Rough figures, taken from calculations and perturbed at random

When In replacing Hf in monoclinic HfO2 in No. 14 is calculated with approximate HSE06 (remark: the host may rearrange around In_Hf(+1)), the (0/+) defect level below the bottom of the conduction band is 5.31 eV.
When diffusion of the Ti_{Zr}-V_{Zr} complex in monoclinic ZrO2 (charge state -4) is calculated with approximate r2SCAN, the migration energy (Em) parallel to [0 0 1] is 2.03 eV.
When a complex of S replacing C and As replacing Si in 4H-SiC is calculated with approximate HSE06, the E_bind (isolated defects minus complex) for EF at the VBM is -1.61 eV.
When a complex of Bi on a lattice site and Au on a lattice site in Si is calculated with approximate HSE06, the E_bind (isolated defects minus complex) for EF at the VBM is -0.01 eV.